Approximate values from a learned model for known or invented materials (not calculations)

When a largely disordered Al₃Pb electrode on ZrO₂ is calculated with ML-r2SCAN (remark: a learned potential made the glass; this method failed a lab check), the metal gate effective work function is 3.64 eV.

We ran ML-r2SCAN on one magnesium and one germanium atom with their lattice sites swapped in Mg₂Ge₂As₃P (space group C2, no. 5) (charge: 0) and found that its E_f (close antisite pair) is 1.45 eV.

We ran ML-r²SCAN+U and HSE06 on LiCoSiO₄ (space group P4₁22, no. 91) and found that its ε∞ is 3.94.

When double-layer SnPHO₃ is calculated with ML-r²SCAN+rVV10 (remark: this method failed a lab check), the work of adhesion is 0.320 J m⁻².

We ran ML-r²SCAN with HSE06 band edges on Gd on Sr's site in Sr2ZnTiS5 (space group Cmc21) (remark: further charges may be stable; 4f levels left out) and found that its (1+/0) charge transition level above the VBM is 1.44 eV.

We ran ML-r²SCAN with HSE06 band edges on Ta on Hf's site in Ba3HfZr2N6 (space group C2/m) (remark: further charges may be stable) and found that its (1+/0) charge transition level above the VBM is 1.11 eV.

We ran ML-r²SCAN+U on CuRuO₃ (space group R3̄m, no. 166) and found that its heat of formation is -0.89 eV per atom.

We ran ML-r²SCAN+rVV10 on C₃H₅AgOTe₂ (space group P2₁/c, no. 14) and found that its heat of formation is -0.18 eV per atom.

When amorphous Ga₂O₃-Ta₂O₅-La₂O₃ (32 mol% Ta₂O₅ and 8 mol% La₂O₃, balance Ga₂O₃) is calculated with ML-r²SCAN with HSE06's shift (remark: a learned potential made the glass; this method failed a lab check), the predicted optical band gap (Tauc) is 4.81 eV.

When Be₄Zn₂Sn₇As₈ (space group P1̄, no. 2) is calculated with ML-r²SCAN+rVV10, the isotope-pure κph at T = 300 K, averaged over directions (BTE, r2SCAN) is 6.1 W/m·K.

We ran ML-r²SCAN+rVV10 on amorphous ZrO₂/La₂O₃-doped TiO₂ (19.8 mol% ZrO₂ and 4.2 mol% La₂O₃) (remark: a learned potential made the glass) and found that its Young's modulus is 123 GPa.

When a (103) slab of FeNi₂Ge₂As (space group Pnma, no. 62) is calculated with ML-r2SCAN, the workfunction is 4.70 eV.

When Li₄CrFe₂IrO₈ (space group C2/c, no. 15) is calculated with ML-r²SCAN+U, the effective mass of a hole (m*h) is 5.2 mₑ.

We ran ML-r²SCAN+rVV10 with HSE06 band edges on Zr at the La position in La₃CuSiSe₇ (space group P6₃, no. 173) (remark: further charges may be stable) and found that its (1+/0) charge transition level above the VBM is 1.68 eV.

When the (10-10) surface of K2BeC6H3 (space group P-3c1) is calculated with ML-r²SCAN+rVV10, the workfunction is 2.19 eV.

When the TiO₁.₂₂N₀.₅₂–single-layer WS₂ interface is calculated with ML-r²SCAN with hybrid band edges (remark: a learned potential made the glass; this method failed a lab check), the conduction band offset (Ti₁O₁.₂₂N₀.₅₂ relative to WS₂) is -0.04 eV.

When the Mg (101̄0)–single-layer ZrS₃ interface is calculated with ML-r²SCAN+rVV10 with HSE06 band edges (remark: this method failed a lab check), the electron injection barrier is 0.05 eV.

When GeC₆P₂H₁₈Cl₄ (space group P2₁/c, no. 14) is calculated with ML-r²SCAN+rVV10, the K0 is 12.8 GPa.

When amorphous N₀.₃₄C₀.₂₉H₀.₁₉Si₀.₁₈ (ρ = 2.138 g/cm³) is calculated with ML-r²SCAN+rVV10 (remark: a learned potential made the glass), the Young's modulus is 122 GPa.

We ran ML-r²SCAN+rVV10 on Ca₂NiAs₂ (space group C2/m, no. 12) and found that its Drude plasma frequency is 2.49 eV.

When a (110) slab of ScGa₁₄FeO₂₄ (space group P1̄, no. 2) is calculated with ML-r2SCAN, the ionization potential is 6.38 eV.

When the (010) surface of Li3TaTe2Se2 (space group Cmm2) (from the bulk band edges) is calculated with ML-r²SCAN+rVV10, the ionization potential is 5.34 eV.

When H at the Te position in Hg₂BeTe₃ (space group Cmc2₁, no. 36) (Δμ at the growth limit of lowest defect ΔHf) is calculated with ML-r²SCAN+rVV10 with HSE06 band edges (remark: further charges may be stable), the ΔHf (EF = E_VBM + Eg/2) is 1.82 eV.

We ran ML-HSE06 + spin-orbit coupling on GaSb/In0.1875Al0.8125As0.4375Sb0.5625 on InP(110) (remark: this method failed a lab check) and found that its conduction band offset (In₀.₁₈₇₅Al₀.₈₁₂₅As₀.₄₃₇₅Sb₀.₅₆₂₅ relative to GaSb) is 0.08 eV.

When amorphous Sb33Ge13Te46S8 is calculated with an ML model of a learned potential, the ρ_mass is 5.65 g cm⁻³.

We ran ML-r²SCAN+rVV10 on monolayer WSe2 on TiS2 and found that its rigid work of separation is 0.31 J m⁻².

When the Sb₂O₃ (100)–Pb (111) interface is calculated with ML-r²SCAN+rVV10 (remark: this method failed a lab check), the interfacial work of separation is 0.20 J m⁻².

We ran ML-r²SCAN+rVV10 on FrLiCdS₂ (space group I4̄m2, no. 119) and found that its K0 is 32.5 GPa.

We ran ML-HSE06 + spin-orbit coupling on the interface of ZnTe with CdSe₁₋ₓTeₓ (x = 0.875) (substrate: CdTe(001)) (remark: this method failed a lab check) and found that its conduction band offset (CdSe₀.₁₂₅Te₀.₈₇₅ relative to ZnTe) is -0.51 eV.

We ran ML-r²SCAN+rVV10 with HSE06 band edges on the Sn (101)–single-layer WSi₂N₄ interface (remark: this method failed a lab check) and found that its electron injection barrier is 1.09 eV.

We ran ML-r2SCAN on YTh₅N₄ (space group Pca2₁, no. 29) and found that its heat of formation is -1.35 eV per atom.

We ran an ML model of the study of adsorption in HSE06+D4 (starting from r²SCAN's structures) on the (301) surface of YNb2Pd9 (space group I4/mmm) and found that its H₂O adsorption energy (HSE06+D4) is -1.01 eV.